Approximate values: calculated results with some random noise added.

If approximate hybrid DFT (HSE06) is used for an interstitial copper impurity at the film-substrate interface of Si0.5Ge0.5 on Si(001) (1.69×10¹⁴ per cm²) (remark: another sort of site lies lower; the alloy is an ordered stand-in), the resulting partition energy (inside Si0.5Ge0.5 less inside Si) is about 0.26 eV.
The short answer is that the approximate DFT (r2SCAN) transition level above valence band (+1/0) for the complex formed by a tin-for-gallium substitution and a zinc-for-gallium substitution in beta-Ga2O3 (C2/m) is 0.0 eV.
Going by approximate r2SCAN with HSE06 band edges, the electron barrier for the LaC2/CdS(0001) metal-semiconductor junction (remark: this method failed its lab check) should be -0.8 eV.
At the approximate hybrid DFT (HSE06) level, the energy relative to the main interface site (as an interstitial, in the interior of Si0.5Ge0.5) for an interstitial hydrogen impurity at the film-substrate interface of Si0.5Ge0.5 on Si(110) (1.19×10¹⁴ per cm²) (remark: the alloy is an ordered stand-in) is about -0.07 eV.
Within the approximate DFT (r2SCAN) approximation, the migration barrier (within the (0 0 1) plane) for interstitial tungsten (W(i)) diffusion in rhombohedral YOF (R-3m, rhombohedral, q=+6) (remark: r2SCAN's barrier changed by -1.82 eV from the smaller supercell to the larger, so it may not be converged in the cell's size; In r2SCAN another form that isn't compact lies up to 0.2 eV below the one that the barrier counts from; In r2SCAN the search met a form with two or more host atoms on other elements' sites, 4.0 eV under the path's top; The r2SCAN search in 96 sites also met a path whose top is at only about 1.3 eV; The lowest form's or the saddle's largest moves, in the smaller cell and then in HSE06, add up to over 0.8 Å, so HSE06's value is less sure) takes the value about 2.08 eV.
Within the approximate DFT (r2SCAN) approximation, the upper bound on the migration barrier (in all three dimensions) for interstitial sulfur (S(i)) diffusion in trigonal lanthanum oxide (La2O3) (P-3m1, hexagonal, q=+2) takes the value 1.0 eV.
Q: What is the approximate DFT (r2SCAN) migration barrier (in all three dimensions) for interstitial helium (He(i)) diffusion in cubic zinc telluride (ZnTe) (F-43m, zinc-blende, q=0)? A: 0.96 eV.
For Sn on Ge's site next to interstitial O in diamond-cubic Ge (Fd-3m), we find the approximate hybrid DFT (HSE06) binding energy (positive if they attract) (between neutral defects) to be 0.43 eV.
Within approximate hybrid DFT (HSE06), the top of the highest hop in which the guest moves for vacancy-mediated sulfur diffusion on the nitrogen sublattice in hexagonal gallium nitride (GaN) (P6_3mc, wurtzite, q=+2) (remark: The guest and the vacancy have formal charges of one sign, so they may repel, and be kept together only by the definition) comes to 4.11 eV.
The table lists the approximate r2SCAN+rVV10 with HSE06 band edges hole barrier from the lower sheet into the upper for the MoSeTe/WSeS vdW heterojunction (remark: this method failed a lab check: barrier for holes) as about -0.33 eV.
For P for Si in the film (site 9, with 4 Ti, 1 Ge and 1 Si as neighbours) at a contact of amorphous Ti0.50(Si,Ge)0.50 on Si0.5Ge0.5, sample 6, the approximate r2SCAN (VASP, relaxed, force limit: 0.01) segregation energy from the bulk is about -1.3 eV.
For reference, the approximate r2SCAN+rVV10 with HSE06 band edges conduction offset (film less substrate) for polar orthorhombic ZrO2(210)/rhombohedral CaCO3(10-11) is -1.63 eV.
